Crystal  Space group  Functional  Result
ordered Mg0.125Cd0.875O  F-43m, no. 216  ML-r2SCAN, averaged at 300 K, over all directions  mean hole effective mass mh* 1.94 m_e
C8H8N2O2S4Zn  P-1, no. 2  ML-r2SCAN+rVV10  mh 6.5 m_e
Ho2Ge2SO6  P212121  ML-DFT-r2SCAN  mh 3.6 m_e
Ca7Ru2O12  R32, no. 155  ML-DFT-r2SCAN  mh 12.1 m_e
Li4CaSn2HgS8  Pmn21  ML-r2SCAN+rVV10, without spin-orbit coupling, averaged at 300 K, over all directions  mean hole effective mass mh* 1.82 m_e
MnAlCu6BO13  P-1  ML-r2SCAN+U  mh 5.0 m_e
MgZn8HgTe10  I4/mcm, no. 140  ML-r2SCAN+rVV10  mh 0.64 m_e
SrFe2I8  C2/m, no. 12  ML-r2SCAN+U+rVV10  mh 2.57 m_e
GaBCr2S6  R3, no. 146  ML-r2SCAN+U  mh 1.69 m_e
CrRuSbO6  P4_2nm, no. 102  ML-r2SCAN+U  mh 3.9 m_e
Ag2Zn2W3O12  P2_1/c, no. 14  ML-DFT-r2SCAN  mh 7.2 m_e
RbNiSbF6  P3, no. 143  ML-r2SCAN+U  mh 10.2 m_e
KBiMnBr6  P-31c, no. 163  ML-r2SCAN+U+rVV10  mh 11.1 m_e
CsSr4Sb3O12  R3  ML-DFT-r2SCAN  mh 14.5 m_e
Bi12OsO20  I23  ML-r2SCAN, averaged at 300 K, over all directions  mean hole effective mass mh* 5.4 m_e
K2NiH6  Fm-3m, no. 225  ML-DFT-r2SCAN  mh 7.5 m_e